Surrogate-model predictions

[ML-HSE06] zircon (ZrSiO₄), Be interstitial next to a Ta-for-Si substitution: binding energy (Ta_Si[1−] + Beᵢ[0] ⇌ (Ta_Si-Beᵢ)[1−], energy released on pairing) = 1.41 eV
[surrogate HSE06] CuAu-I ordered In₀.₅Ga₀.₅As, Ta-for-Ga substitution next to a Mg-for-In substitution, ordered alloy: binding energy (neutral pair from neutral constituents, energy released on pairing) = 0.92 eV
[surrogate HSE06] monoclinic hafnia (space group P2₁/c), K interstitial next to a Te-for-O substitution: binding energy (neutral pair from neutral constituents, energy released on pairing) = 0.49 eV
[ML-predicted HSE06] anatase titanium dioxide, F interstitial next to a N-for-O substitution: binding energy (N_O[5+] + Fᵢ[1−] ⇌ (N_O-Fᵢ)[4+], energy released on pairing) = 0.88 eV
[surrogate HSE06] h-boron nitride, K interstitial next to a C-for-B substitution: binding energy (C_B[0] + Kᵢ[0] ⇌ (C_B-Kᵢ)[0], energy released on pairing) = 2.03 eV
[ML-HSE06] 4H-silicon carbide, Zn-for-C substitution next to a Cl-for-C substitution: binding energy (Cl_C[2+] + Zn_C[2−] ⇌ (Cl_C-Zn_C)[0], energy released on pairing) = 2.02 eV
[ML-predicted HSE06] α-quartz SiO2 (space group P3221), Sn on Si's site next to a vacancy of Si: binding energy (Fermi energy at the conduction band edge, energy released on pairing) = -0.25 eV
[estimated HSE06] baddeleyite (zirconium dioxide), Sr-for-Zr substitution next to a Ni-for-Zr substitution: binding energy (Fermi energy at mid-gap, energy released on pairing) = -0.29 eV
[ML-estimated HSE06] alpha-quartz germania, Sn-for-Ge substitution next to a Sc-for-Ge substitution: binding energy (Sc_Ge[1+] + Sn_Ge[0] ⇌ (Sc_Ge-Sn_Ge)[1+], energy released on pairing) = 0.34 eV
[ML-estimated HSE06] wurtzite GaN (space group P63mc), Fe on Ga's site next to interstitial Na: binding energy (Fe_Ga[1−] + Naᵢ[1+] ⇌ (Fe_Ga-Naᵢ)[0], energy released on pairing) = 0.79 eV
[ML-predicted HSE06] α-aluminum oxide, Sn-for-Al substitution next to a C-for-Al substitution: binding energy (C_Al[3−] + Sn_Al[1−] ⇌ (C_Al-Sn_Al)[4−], energy released on pairing) = 1.8 eV
[ML-estimated HSE06] β-gallium(III) oxide (space group C2/m), Si-for-Ga substitution next to a P-for-Ga substitution: binding energy (neutral pair from neutral constituents, energy released on pairing) = 0.21 eV